Surrogate-model predictions

Compound, Functional, Remark, Result
Pnnm PtGe2(010) on R-3m PtCoO2(01-12), ML-predicted r²SCAN+rVV10, -, work of interfacial separation 1.93 J/m²
cubic BaMoO3(111) on a cubic NaCl(110) substrate, ML-predicted r²SCAN+rVV10, this method failed a lab check: work of separation, work of interfacial separation 0.79 J/m²
C2/m CoGe(110) on P63/mmc Ti(10-10), ML-predicted r²SCAN+rVV10, -, work of interfacial separation 4.7 J/m²
Pm-3m TiRe(110) on Pnma LaFeO3(100), ML-predicted r²SCAN+rVV10, this method failed a lab check: work of separation, work of interfacial separation 2.92 J/m²
pyrochlore Bi2Ir2O7(100) on a rhombohedral IrF3(10-14) substrate, ML-predicted r²SCAN+rVV10, this method failed a lab check: work of separation, work of interfacial separation 1.97 J/m²
hexagonal Hf2S(0001) on a tetragonal RbAgO(101) substrate, ML-predicted r²SCAN+rVV10, this method failed a lab check: work of separation, work of interfacial separation 0.65 J/m²
tetragonal CaMoO4(112) on a tetragonal SrWO4(112) substrate, ML-predicted r²SCAN+rVV10, -, work of interfacial separation 1.43 J/m²
orthorhombic PdGe(101) on a tetragonal Sr4As2O(001) substrate, ML-predicted r²SCAN+rVV10, this method failed a lab check: work of separation, work of interfacial separation 1.23 J/m²
tetragonal HfSiS(001) on a cubic LaSb(100) substrate, ML-predicted r²SCAN+rVV10, -, work of interfacial separation 0.45 J/m²
hexagonal C(0001) on an orthorhombic AgCu2PS4(010) substrate, ML-predicted r²SCAN+rVV10, this method failed a lab check: work of separation, work of interfacial separation 0.28 J/m²
monoclinic Ir4Si5(001) on an AlB2-type YbSi2(10-11) substrate, ML-predicted r²SCAN+rVV10, -, work of interfacial separation 2.27 J/m²
Mo(110)–berlinite-structured GaPO4(01−12) interface, ML-predicted r²SCAN+rVV10, this method failed a lab check: a work of adhesion's change between two substrates, work of separation (WoS) 1.77 J/m²